ML-DFT (r2SCAN) gives Be6Si5O12 (I-43m) an electronic permittivity by r2SCAN of 3.06.
ML-r²SCAN0 predicts that SrO2 (I4/mmm, tetragonal) has an electronic permittivity of 2.79.
ML-DFT (r2SCAN) gives Ag2MgCl4 (Cmmm) an electronic permittivity by r2SCAN of 3.31.
ML-DFT (r2SCAN) gives LiAs (P21/c, monoclinic) an electronic permittivity of 11.7.
ML-hybrid DFT (HSE06) gives Na2UTi3NiO10 (P1, triclinic) an electronic permittivity of 4.60.
ML-r²SCAN and r²SCAN+rVV10 predicts that Cs8AgAuI6 (Cc) has an electronic permittivity of 3.27.
ML-r²SCAN and r²SCAN+rVV10 gives Sr5La3Bi3Se10O4 (P321) an electronic permittivity of 7.76.
ML-DFT (r2SCAN) predicts that AgTh2V3O12 (I41/amd, tetragonal) has an electronic permittivity by r2SCAN of 4.36.
ML-DFT (r2SCAN) predicts that CaGa2Se4 (I-4) has an electronic permittivity by r2SCAN of 5.76.
ML-hybrid DFT (HSE06) gives CdSb4Rh2Se4O8 (R3) an electronic permittivity of 7.15.
ML-DFT (r2SCAN) gives Be2Si2SbAsP2 (R3m, rhombohedral) an electronic permittivity by r2SCAN of 10.0.
ML-hybrid DFT (HSE06) predicts that RbKCl2F2 (I4mm) has an electronic permittivity of 2.40.